Properties predicted by machine learning for real and hypothetical materials (not calculations):

According to ML-r2SCAN, NaAlP2O7 in P21/c has a r2SCAN high-frequency relative permittivity of 2.51.
According to ML-HSE06, MnHf(BO3)2 in R-3 has an ε_inf of 3.37.
According to ML-HSE06, rubidium difluorophosphate in #1 has an ε_inf of 1.97.
At the ML-r2SCAN and r2SCAN+rVV10 level, Si2Sb2S in I41md shows an ε_inf of 9.7.
According to ML-HSE06, PtAg2F6 in #148 has an ε_inf of 2.89.
According to ML-r2SCAN, Zn9Ge2B3N11 in P31c has an ε_inf of 5.98.
According to ML-HSE06, Ge23MoN32 in #166 has an ε_inf of 6.20.
At the ML-r2SCAN level, LiBSe2 in I41/amd shows a r2SCAN high-frequency relative permittivity of 6.29.
At the ML-HSE06 level, Al4Ag3LaO12 in #204 shows an ε_inf of 5.27.
At the ML-r2SCAN level, BaHg11Se8S4 in #1 shows a r2SCAN high-frequency relative permittivity of 9.3.
At the ML-r2SCAN and HSE06 level, Cu2As2S7 in #15 shows an ε_inf of 6.33.
At the ML-r2SCAN and r2SCAN+rVV10 level, strontium arsenide in #164 shows an ε_inf of 7.28.